Surrogate-model predictions

h-BN in P63/mmc, C on N's site next to Si on B's site
functional: estimated hybrid DFT (HSE06)
remark: shallow levels aren't counted
transition level above valence band (0/-1): 4.93 eV